Calculated results with some random noise added

## HfO2 [No. 29], defect pair of substitutional Ti on the Hf site and substitutional N on the O site
approximate hybrid DFT (HSE06) results
remark: some electrons of N_O–Ti_Hf(-6) may be the host's own; N_O–Ti_Hf(-6) may not be converged
transition level above valence band (-5/-6): 6.07 eV